Estimates, from a fitted model

Columns: ML-estimated volume per atom [Å³]; ML-estimated melting temperature [K]; ML-estimated modulus of rigidity [gigapascals]; ML-estimated α_L [10⁻⁶/K]
Ba6H4ClBrO = 27.2 1068 14.6 23.0
ScTiGe = 18.47 2175 57 10.8
TmFeGe (Pnma) = 17.66 1692 53 12.5
Mo0.3Si0.7S2 = 22.4 1160 15.4 12.8
SrSm2PtO5 = 14.09 2348 63 10.0
Al2NiF8 = 11.33 1262 55 12.3
Be3Cr3As4S16 (P-1) = 20.8 1067 19.0 14.0
Hf3NNi2 = 14.64 1992 84 8.8
RbCdAuSe2 = 29.1 1011 9.9 23.0
PtAsO = 14.34 1314 54 9.0
SrNaGa0.02B0.98S3 = 22.1 1077 17.6 20.2
RbP2O2 = 20.5 848 12.6 28.0
CsTaB2S6 = 23.2 1118 12.7 20.1
CaCu2SnSe4 = 24.6 1088 17.2 10.8
K2BaSn2W6O24 = 14.55 1295 32.0 9.7
Hf7Si8 = 16.79 2502 102 8.7